## hexagonal Mn3Si (trimanganese silicide) in P6_3/mmc, (10-10)-oriented surface
ML-r2SCAN meta-GGA results
surface energy: 1.60 J/m2